- cubic Ta$_{6}$Zn$_{2}$Ir$_{3}$N$_{4}$(111) (space group Pm$\bar{3}$m): ML-r2SCAN meta-GGA E$_{ads}$(O) from r2SCAN -2.0 eV
- SmPtP (space group P63/mmc), (10-14) surface: ML-r2SCAN meta-GGA E$_{ads}$(F) from r2SCAN -2.4 eV
- hexagonal Mn$_{6}$CuNiO$_{14}$(11$\bar{2}$2) (space group P6$_{3}$/mcm): ML-RPBE RPBE adsorption energy of N 1.5 eV
- monoclinic SrV$_{3}$NSe$_{4}$(012) (space group Pm): ML-RPBE RPBE adsorption energy of O -0.7 eV
- Al5In (space group Cmmm), (131) surface: ML-r2SCAN meta-GGA CO adsorption energy (r2SCAN) -0.8 eV
- hexagonal SmPtSb(11$\bar{2}$1) (space group P$\bar{6}$m2): ML-RPBE RPBE adsorption energy of C 3.1 eV
- hexagonal Pd$_{2}$Hf(11$\bar{2}$1) (space group P$\bar{6}$2m): ML-RPBE OH adsorption energy using the revised PBE functional of Hammer, Hansen and Nørskov -1.5 eV
- orthorhombic MgN$_{3}$Al$_{2}$(001) (space group P2$_{1}$2$_{1}$2$_{1}$): an ML model of the study of adsorption in HSE06+D4 (starting from r2SCAN's structures) HSE06+D4 adsorption energy of hydrogen -1.9 eV
- Ca2PdSb (space group P21/m), (11-1) surface: ML-RPBE RPBE adsorption energy of H -0.4 eV
- monoclinic Ni$_{2}$Bi$_{3}$(20$\bar{3}$) (space group C2/m): ML-RPBE RPBE adsorption energy of H 0.2 eV
- tetragonal MgZnS$_{2}$(112) (space group P$\bar{4}$m2): ML-RPBE RPBE adsorption energy of O 1.5 eV
- cubic Th$_{2}$Cu$_{5}$Ir$_{5}$(310) (space group F$\bar{4}$3m): ML-RPBE RPBE adsorption energy of S -2.4 eV